Estimated by a model fitted to DFT

## alpha-quartz SiO2 (space group P3221), complex of F substituting for O and an extra, interstitial Li atom
surrogate HSE06 results
remark: shallow levels aren't counted
thermodynamic 0/-2 level above the valence band: 7.66 eV

## HfO2 (space group Pca21), Ti at a site normally held by Hf and an extra H atom between lattice sites on neighbouring sites
estimated HSE06 results
remark: shallow levels aren't counted
E(+2/+1) − E_VBM: 0.44 eV

## zinc-blende GaAs (space group F-43m), nearest-neighbour pair of the O interstitial and Cl on the As sublattice
estimated HSE06 results
remark: shallow levels aren't counted
location of ε(+2/0) above the valence band edge: 0.92 eV

## β-Ga2O3, Te_O-C_i pair
surrogate HSE06 results
remark: shallow levels aren't counted
transition level above valence band (+1/0): 3.21 eV

## HfSiO4 (space group I41/amd), Sr on Si's site next to interstitial F
ML-estimated HSE06 results
remark: shallow levels aren't counted
ε(+2/+1) − E_V: 0.64 eV

## silicon, extra Cu atom between lattice sites in the first coordination shell of a single Ca atom replacing Si
estimated HSE06 results
remark: shallow levels aren't counted
0/-1 level relative to the VBM: 0.62 eV

## HfZrO4 (space group Pc), substitutional Si on the Hf site adjacent to one F atom in place of a host O atom, an ordered alloy
estimated HSE06 results
remark: shallow levels aren't counted
transition level above valence band (+1/-1): 4.86 eV

## monoclinic ZrO2, Be occupying one Zr site in the first coordination shell of a single Ga atom replacing Zr
estimated HSE06 results
remark: shallow levels aren't counted
-1/-3 thermodynamic level (from VBM): 1.88 eV